compound, symmetry, system, functional, remark, result
L12 NbRh3(100) on top of orthorhombic RbO(001), -, -, ML-r2SCAN+rVV10, this method failed a lab check, ideal work of separation (W_sep) 0.54 J/m2
amorphous 35.3B2O3·32.8Al2O3·31.9WO3, -, -, ML-r2SCAN+rVV10, a learned potential made the glass, elastic modulus (E) 58 GPa
"β-Al0.5In0.5GaO3/β-AlGaO3 heterojunction, (−201) orientation, at the in-plane lattice constant of β-Al0.5In0.25Ga1.25O3", -, -, an ML model of a dielectric-dependent hybrid + spin-orbit coupling, this method failed a lab check, conduction band offset of β-AlGaO3 with respect to β-Al0.5In0.5GaO3 0.66 eV
"α-Co2Si(100) on rhombohedral LaCuO2(01-12), coincidence cell 2", -, -, ML-r2SCAN+rVV10 with HSE06 band edges, this method failed a lab check, Schottky barrier height for electrons 1.63 eV
rhombohedral perovskite-type LaAlO3(10−14)/Bi(0001) interface, -, -, ML-r2SCAN+rVV10, this method failed a lab check, separation work 0.39 J/m2
CdTeS2, C2/m, (111) surface, ML-r2SCAN+rVV10, -, IP 5.20 eV
La2BPd3Al4, P4/nmm, -, ML-r²SCAN, -, plasma frequency ωp 3.85 eV
WCa on amorphous HfO2, -, -, ML-r²SCAN, a learned potential made the glass, unrelaxed work of separation 2.71 J/m2
Ca3LaSc8, R3m, -, ML-r²SCAN, -, predicted VBM–CBM gap 0.00 eV
In0.5Al0.5Sb/Hg0.6875Cd0.3125Te on CdTe(001), -, -, ML-HSE06 + spin-orbit coupling, this method failed a lab check, valence band offset of In0.5Al0.5Sb with respect to Hg0.6875Cd0.3125Te 0.11 eV
Pt12Ce, I4/mmm, -, "ML-r2SCAN, quasi-harmonic to first order", -, αV/3 at room temperature (r2SCAN) 9.0 ppm/°C
ZnSO4, Pmn2_1, -, ML-r²SCAN, -, bulk modulus K 77 GPa